## ZrWSi(100) surface (Pnma)
ML-DFT-r2SCAN results
workfunction: 3.86 eV

## Li$_7$Ru$_2$ (I4/mmm)
ML-DFT-r2SCAN results
formation energy from the elements: 0.12 eV per atom

## Na$_3$Sc$_{12}$Fe$_2$Ni$_9$Ge$_5$ (R-3m)
ML-DFT-r2SCAN results
bulk elastic modulus: 61 GPa

## Al$_2$V$_9$Sb$_2$MoC$_5$ (P4/mmm), neutral vanadium monovacancy (v$_\text{V}$), vanadium chemical potential at its upper limit
ML-DFT-r2SCAN results
formation energy: 2.00 eV

## Y$_3$Ga$_5$O$_{12}$ (Ia-3d), gallium-site magnesium (Mg$_\text{Ga}$), Δμ at the growth limit of lowest defect ΔH$_f$
ML-r2SCAN with HSE06 band edges results
remark: further charges may be stable
defect formation energy at mid-gap: 0.13 eV

## La$_2$MgPd$_3$Sb$_4$(001) surface (P-4m2)
ML-DFT-r2SCAN results
r2SCAN-calculated hydrogen adsorption energy ΔE_H: -0.10 eV

## YAg4Al8 (P1)
ML-DFT-r2SCAN results
modulus of elasticity in shear: 44.9 GPa

## a-Ge–Al–O (27.3 at.% Ge, 7.3 at.% Al and 65.5 at.% O)
ML-r2SCAN+rVV10 results
remark: a learned potential made the glass
formation energy per atom: -1.98 eV per atom